Surrogate-model predictions

* α-quartz SiO2, vacancy on the O sublattice paired with the Li_i defect at nearest-neighbour distance: ML-estimated HSE06 (remark: shallow levels aren't counted) transition level below conduction band (+1/0) 1.87 eV
* GeO2, S atom at an interstitial site in the +2 charge state, rutile: ML-r2SCAN diffusion barrier 1.48 eV
* wurtzite ZnO in P63mc, Cl atom occupying an O site paired with interstitial Zn: surrogate HSE06 Fermi-level-dependent binding energy at mid-gap -1.07 eV
* zinc-blende SiC, B_Si-Cl_i complex: ML-predicted HSE06 charge-conserving binding energy for B_Si(0) + Cl_i(+1) → B_Si–Cl_i(+1) 1.74 eV
* wurtzite GaN in P63mc, La occupying one Ga site adjacent to interstitial Ga: surrogate HSE06 (remark: shallow levels aren't counted) energy of the +1/-1 transition above the valence band top 3.17 eV
* m-ZrO2, gallium substituting for zirconium paired with an oxygen atom at an interstitial site: ML-HSE06 association energy for Ga_Zr(0) + O_i(+2) → Ga_Zr–O_i(+2) 1.11 eV
* zinc-blende CdTe, mobile interstitial Si with charge 0: estimated HSE06 energy barrier for diffusion (excluding formation) 0.58 eV
* monoclinic HfO2 in P21/c, Sn atom occupying a Hf site paired with an extra, interstitial H atom: ML-predicted HSE06 pair binding energy for a Fermi level at mid-gap 0.1 eV
* β-Ga2O3 in C2/m, Ta at a Ga site next to an O interstitial: estimated HSE06 (remark: shallow levels aren't counted) transition level for +2/0 relative to the VBM 2.03 eV
* HfZrO4 in Pc, nearest-neighbor pair of tungsten in place of one zirconium atom and magnesium at a hafnium site, an ordered alloy: estimated HSE06 (remark: shallow levels aren't counted) transition level above valence band (-1/-2) 3.94 eV
* Si2N2O in Cmc21, Ti substituting for Si beside Te at an O site: ML-HSE06 binding energy with the Fermi level at the conduction band's bottom 0.04 eV
* fluorite CaF2, Sn_Ca-V_Ca pair: ML-estimated HSE06 (remark: shallow levels aren't counted) -3/-4 level relative to the VBM 9.07 eV
* hexagonal La2O3 in P-3m1, Ag atom occupying a La site next to a Ta atom occupying a La site: estimated HSE06 (remark: shallow levels aren't counted) +1/0 level relative to the VBM 1.06 eV
* β-Si3N4, C atom at an interstitial site beside a C_Si substitution: ML-predicted HSE06 (remark: shallow levels aren't counted) transition level below conduction band (0/-1) 2.19 eV
* crystalline InGaZnO4, with Ga and Zn ordered in rows, S on O's site next to a vacancy of Zn: ML-predicted HSE06 (remark: shallow levels aren't counted) energy of the +4/+2 transition above the valence band top 1.13 eV
* bulk 2H-WS2, Si on W's site next to Y on W's site: ML-estimated HSE06 (remark: shallow levels aren't counted) transition level above valence band (-1/-2) 0.77 eV